These calculated values have been blurred a little, so none is exact.

The approximate HSE06 result for the binding energy (positive means attraction) for neutral defects of Be on Ga's site next to N on O's site in β-Ga2O3 (C2/m) is 1.1 eV.
For Tl in place of Ge or Si at the interface of Si0.5Ge0.5 on Si(111) (1.95×10¹⁴ per cm²) (remark: the alloy is an ordered stand-in), we find the approximate HSE06 interfacial segregation energy (Si bulk reference) to be about -0.3 eV.
Checked the approximate HSE06 transition level ε(+/0) measured down from the CBM for Ge_Si–V_Si in 4H-SiC (P63mc) (remark: Ge_Si–v_Si(+1) can rearrange into a lower defect; Ge_Si–v_Si(0) can rearrange into a lower defect; Ge_Si–v_Si can rearrange into a lower defect; at or just beyond a band edge in HSE06) and got about 3.0 eV.
What does approximate r²SCAN give for the grain boundary segregation energy for the lowest-energy site of beryllium in nickel at 500 K? -0.54 eV.
The approximate r2SCAN with HSE06 band edges functional places the barrier height Φ_Bp for an Y contact to 6H-SiC (000-1) (remark: this method failed its lab check) at about 1.21 eV.
For a system consisting of the Ru (31-40) grain boundary (structure 2) with C at interstitial site 1, the approximate r²SCAN segregation energy per defect is about -1.09 eV.
Within the approximate r2SCAN+rVV10 approximation, the W_ad (unrelaxed) for monolayer MoSi2N4 on Sb(01-12) takes the value 0.5 J/m².
